Estimates, from a fitted model

We take the ML-estimated volume per atom of LiCeSe2 to be 22.3 Å³.
We take the ML-estimated dielectric constant of Bi0.95Sb0.05I3 to be 11.
We take the ML-estimated dielectric constant of CsTa2Se12BiP2 to be 23.
We take the ML-estimated highest phonon frequency of CdI to be 147 wavenumbers.
We take the ML-estimated direct band gap of KReSe4 to be 1.7 eV.
We take the ML-estimated fundamental band gap of Al0.9Ga0.1Cl3 to be 6.2 eV.
We take the ML-estimated volume per atom of Na2FeCaF7 to be 12.86 Å³.
We take the ML-estimated highest phonon frequency of Rb4ZnP2 to be 410 wavenumbers.
We take the ML-estimated fundamental band gap of Pb0.94Mn0.06Te0.45Se0.35S0.2 to be 0.35 eV.
We take the ML-estimated fundamental band gap of CoCl0.95Br0.05O2F6 to be 8.4 eV.
We take the ML-estimated a lattice parameter of I4/mmm ScAs3 to be 4.306 Å.
We take the ML-estimated thermal conductivity κ of Pt17O18 to be 92 W/(m K).
We take the ML-estimated indentation hardness of BaNi3N to be 7.2 GPa.
We take the ML-estimated a lattice parameter of P4/nmm PrCuP2 to be 4.259 Å.
We take the ML-estimated melting point of BaHfH6 to be 1216 kelvin.
We take the ML-estimated fundamental band gap of S0.6Se0.4 to be 1.8 eV.